Surrogate-model predictions

Task: estimate the ML-HSE06 result for the Si_O–H_i pair in monoclinic hafnium dioxide (space group P21/c, monoclinic) (remark: shallow levels aren't counted).
Answer: transition level above valence band (+1/-1) 3.16 eV